Estimated by a model fitted to DFT

P6222 TaGe2(0001) on P63/mcm Y5Si3(0001) was studied in estimated r2SCAN+rVV10, where its interfacial work of separation equals 2.7 J/m².
Within estimated r2SCAN+rVV10, a film of antiperovskite K3OI (110) on cubic SnTe (100) is found to have an interfacial work of separation of 0.3 J/m².
Within estimated r2SCAN+rVV10, Im-3m Fe(100) on Pnma PtGe(011) is found to have an interfacial work of separation of 2.7 J/m².
a film of SnSe (010) [Cmcm] on pyrite-type PtAs2 (100) was studied in estimated r2SCAN+rVV10, where its interfacial work of separation equals 0.8 J/m².
P63/mmc Pt2Si3(0001) on Fm-3m Li2Te(111) was studied in estimated r2SCAN+rVV10 (remark: this method failed a lab check: work of separation), where its interfacial work of separation equals 0.9 J/m².
Within estimated r2SCAN+rVV10, a film of hexagonal Nb2GaC (0001) on tetragonal Pt3Ge (101) is found to have an interfacial work of separation of 5.1 J/m².
Within estimated r2SCAN+rVV10, a film of α-W (110) on trigonal SrZn2P2 (0001) (remark: this method failed a lab check: work of separation) is found to have an interfacial work of separation of 2.5 J/m².
a film of B2 PrMg (100) on tetragonal TiAl3 (101) was studied in estimated r2SCAN+rVV10, where its interfacial work of separation equals 2.6 J/m².